# Neural-network predictions for possibly hypothetical materials (not simulated directly)

## Si7GeO16 [P1], (1-11) surface
an ML model of the study of adsorption in HSE06 (starting from r2SCAN's structures) results
fluorine adsorption energy calculated with the HSE06 hybrid functional: 0.50 eV

## metallic rhodium [Fm-3m], dilute Ga solute
ML-r2SCAN meta-GGA results
solution energy relative to the elemental solute: -1.23 eV

## indium metal [I4/mmm], dilute Cu solute
ML-r2SCAN meta-GGA results
solution energy relative to the elemental solute: 0.77 eV

## GeS monolayer/NiTe2
ML-r2SCAN+rVV10 with HSE06 band edges results
remark: this method failed a lab check
φBn: 1.35 eV

## Tl3Y3NpS8 [P3]
ML-r2SCAN meta-GGA results
optical dielectric constant calculated with r2SCAN: 6.39

## Y2Os6B(311) surface [Fm-3m]
ML-r2SCAN meta-GGA results
workfunction: 4.00 eV

## W3Sm [Pnma]
ML-r2SCAN meta-GGA results
plasma frequency ωp: 3.12 eV

## Sc4Ir2CuZn [R-3m]
ML-r2SCAN meta-GGA results
shear modulus: 48.0 GPa

## ScAl3Se6 [P-31c]
ML-HSE06 hybrid DFT results
estimated bandgap energy: 2.78 eV

## GdNi [Pm-3m], (211) surface
ML-r2SCAN meta-GGA results
workfunction: 2.95 eV

## amorphous SiO2/HfO2 gate stack with 75% V–25% Zr oxide dipole layer
ML-r2SCAN meta-GGA results
remark: a learned potential made the glass; this method failed a lab check; the HfO2 is largely crystalline
Vt shift: -0.192 V

## Mg2RuO4 [Pbam]
ML-r2SCAN meta-GGA results
shear modulus: 85 GPa

## Sn9Mo4O3 [P63/mmc], (10-10) surface
ML-r2SCAN meta-GGA results
E_ads(H) from r2SCAN: -0.40 eV

## monolayer h-BN on Mo(111)
ML-r2SCAN+rVV10 with HSE06 band edges results
remark: this method failed a lab check
φBn: 1.89 eV

## K2Cr2PuS6 [C2/m]
ML-r2SCAN meta-GGA results
conduction-band effective mass: 5.8 m₀

## Cs6PdGe2S8 [P-1]
ML-rev-vdW-DF2 results
formation energy from the elements: -1.02 eV atom⁻¹

## AuAlS2(10-10) surface [R-3m], from the bulk band edges
ML-r2SCAN meta-GGA results
IP: 6.11 eV

## cubic thorium oxide(110) surface, from the bulk band edges
ML-HSE06 hybrid DFT results
IP: 5.96 eV

## P21/c Ca3WO6(010) on P63/mmc MoTe2(0001)
ML-r2SCAN+rVV10 results
remark: this method failed a lab check
W_sep: 0.38 J m-2

## Cu2GeO3 [Imm2]
ML-r2SCAN meta-GGA results
estimated bandgap energy: 0.00 eV

## B0.6Ga0.4O1.5 on top of 4H-SiC
ML-r2SCAN with hybrid band edges results
remark: a learned potential made the glass; this method failed a lab check
conduction band offset (B0.6Ga0.4O1.5 minus 4H-SiC): 0.98 eV

## Ti3SnPo4O16 [R-3m], Po and Ti on each other's sites, charge: 0
ML-r2SCAN meta-GGA results
defect formation energy E_form of a closely spaced antisite pair: 1.43 eV

## TlFr2Ag3 [Cmcm]
ML-r2SCAN+rVV10 results
K0: 21.0 GPa

## crystalline ReRu on an Al2O3 substrate
ML-r2SCAN meta-GGA results
remark: a learned potential made the glass; this method failed a lab check
EWF: 4.72 eV